* interface between sodium(110) and TaN-ended ditantalum nitride (11−21): ML-r²SCAN+rVV10 (remark: this method failed a lab check) work of separation 1.17 J/m²